Every entry in this file is a machine-learned estimate of what the listed functional would return, not a calculated or measured result. Some random noise has been added.

The predicted binding energy Eb (neutral pair from neutral constituents, > 0 is attractive) for the (V_Ge + Ag_Ge) complex in diamond-cubic germanium (Fd-3m, #227), using surrogate HSE06, is about 1.8 eV.
In surrogate HSE06, the binding energy (positive if they attract) (between neutral defects) associated with H at an interstitial site paired with Cr at an interstitial site (H_i–Cr_i) in cubic zinc monoselenide is 1.8 eV.
Entry for a vacancy of O next to Ru on La's site in rhombohedral LaAlO3 (R-3c): surrogate HSE06 binding energy for neutral pair from neutral constituents (isolated defects minus complex) = 2.2 eV.
Our surrogate r2SCAN estimate of the dopant segregation energy for the ruthenium interstitial at the plane of contact between Os (hcp) and Si(111) (remark: an idealized interface) is -2.9 eV.
Within the surrogate HSE06 approximation, the Eb for neutral defects (positive if bound) for the Na_{i}-Si_{O} associate in α-SnO takes the value 0.8 eV.
